Machine-learning estimates, not calculations

Crystal	Functional	Remark	Interface separation energy [J/m2]
I4/mmm K2HgO2(001) on Pnma SrSnO3(001)	surrogate r²SCAN+rVV10	-	0.45
Fd-3m YRh2(100) on P63mc ZnO(10-10)	surrogate r²SCAN+rVV10	this method failed a lab check: work of separation	2.7